A fitted model's guesses for materials that may not exist (not calculations):

According to ML-r2SCAN meta-GGA, ScAuSn in F-43m, cubic has a static dielectric constant of 20.8.
According to ML-HSE06 on a learned potential's paths, F vacancy diffusion in Bi3O4F in R-3m, rhombohedral (ion charge: -1, path: the easiest) has a migration barrier of 0.62 eV.
At the ML-HSE06 + spin-orbit coupling level, a SiGe (Ge fraction 0.0625)/InP heterostructure, strained to Ge (001) (remark: this method failed a lab check) shows a hole barrier from the first layer into the second of 0.20 eV.
At the ML-r2SCAN+rVV10 level, Th5Bi3 in P63/mcm shows a bulk modulus of 81 GPa.
According to ML-r2SCAN meta-GGA, melt-quenched amorphous (SiO2)0.81(B2O3)0.143(La2O3)0.048 (remark: a learned potential made the glass) has a static dielectric constant of 4.89.
According to ML-r2SCAN+rVV10, amorphous Sr47Mo31Ti22 oxide (remark: a learned potential made the glass) has a Young's modulus of 54 GPa.
According to ML-r2SCAN meta-GGA, Ca6NiAu2N in P2_1/c, monoclinic has an estimated band gap of 0.00 eV.
At the ML-r2SCAN meta-GGA level, Mn2Co3As in R-3m, rhombohedral shows a bulk modulus of 158 GPa.